Every entry in this file is a machine-learned estimate of what the listed functional would return, not a calculated or measured result. Some random noise has been added.

If you need the relaxed work of adhesion for AgMg(110)/ScB2(10-11) with Cr impurities at 4.8e14 cm⁻² between film and substrate (remark: this method has passed no lab check, and failed one on pairs that react), ML-r²SCAN+rVV10 gives 2.2 J/m^2.
For the relaxed film-substrate work of separation for a film of Ni(111) on Bi2O3(-101) with 5.0 atoms of B per square nanometre at the interface (remark: this method failed a lab check: a work of adhesion's change between two substrates), the ML-r²SCAN+rVV10 value is 1.51 J/m^2.
Turning to Cu(111) on B-terminated ReB2(0001) with 3.9 atoms of Ti per square nanometre where the two meet (remark: this method has passed no lab check, and failed one on pairs that react), the ML-r²SCAN+rVV10 separation energy per unit area (after relaxation, impurity kept on the side that minimizes the energy) amounts to about 2.0 J/m^2.
Method: ML-r²SCAN+rVV10; property: relaxed interfacial work of separation; structure: Rh(111) on IrO2(101) with 8.2e14 Mn atoms per square centimetre between them (remark: this method has passed no lab check, and failed one on pairs that react); value: 3.8 J/m^2.
Applied to baddeleyite-type HfO2(001) covered first with an amount of B equivalent to 0.95 ML and then with Ta(110) (remark: not checked against measurements), ML-DFT (r2SCAN) gives the work of separation (relaxed, with the impurity staying on whichever surface gives the lower energy) as about 1.3 J/m^2.
